formula; symmetry; theory; remark; result
Cs2Zn7CuP11; Cmcm; ML-DFT (r2SCAN); without LO-TO splitting; highest Γ-point phonon frequency 455 cm^-1
PtSbAs; P213; ML-hybrid DFT (HSE06); -; predicted band gap Eg 0.37 eV
AgTaMo2S6; #63; ML-r2SCAN+rVV10; -; formation energy -0.97 eV per atom
Ba5Ta2O9; #139; ML-DFT-PBEsol; -; intrinsic resistivity at 300 K 28.3 uOhm cm
Cs2Li2SiSe4; #2; ML-r2SCAN+rVV10; -; predicted band gap Eg 3.03 eV
PbRe gate electrode on HfSiO4, with 7 O/nm² at the interface; -; ML-DFT (r2SCAN); a learned potential made the glass; unrelaxed work of adhesion 1.26 J m-2
Ti3B2N; P-3m1; ML-DFT (r2SCAN); -; intrinsic resistivity at 300 K 26.5 uOhm cm
Sc6Cu3BiO15; R-3; ML-r2SCAN, with HSE06's ε∞; -; static dielectric constant ε0 21.5